Approximate values from a learned model for possibly hypothetical materials (not simulated directly):

[ML-r2SCAN] crystalline Ba3Re/amorphous ZrO2 interface (remark: a learned potential made the glass; this method failed a lab check): eWF = 3.47 eV
[ML-r²SCAN+rVV10] hexagonal NbSi2(10-10)/rhombohedral Ca2AsI(10-14) interface (remark: this method failed a lab check): ideal work of separation = 1.30 J m⁻²
[ML-HSE06] IrY3O6 [R-3], vanadium substitutional on Y (remark: further charges may be stable): E(0/1−) - E_VBM = 1.93 eV
[ML-r²SCAN+rVV10] TaN-terminated TaN(11−21) (ε-TaN type) covered by Rh(001) (remark: this method failed a lab check): ideal work of separation = 4.23 J m⁻²